Properties predicted by machine learning

Within ML-r²SCAN, Cu and Ge on each other's sites in LaHfBe2CuGe (P63mc) (charge: 0) is found to have an energy to exchange two nearby atoms of 0.70 eV.